{"compound": "Pd", "space_group": "P63/mmc", "system": "dilute Au solute", "method": "ML-r²SCAN", "heat of solution ΔH_sol from the pure element [eV]": -0.09}